Estimates from a network trained on simulations for known or invented materials (not first-principles results)

ML-r2SCAN with HSE06 band edges gives Li_{Mg} in MgSiN2 (Pna21) (remark: further charges may be stable) a transition level above valence band (0/-1) of 1.1 eV.